Compound & Space group & Functional & 44 component of the elastic stiffness tensor in Voigt notation [GPa] \\
\hline
tetragonal GaIr$_{2}$SrSi & P4/nmm & ML-r2SCAN meta-GGA & 60.4 \\
Y2Ni9P12Ru3Au4 & P-4m2 & ML-r2SCAN meta-GGA & 54.4 \\
tetragonal Ni$_{6}$Cu$_{3}$Ga$_{2}$Ta & P4/mmm & ML-r2SCAN meta-GGA & 117.1 \\
tetragonal W$_{2}$LaBa$_{2}$N$_{6}$ & I4/mmm & ML-r2SCAN meta-GGA & 47.3 \\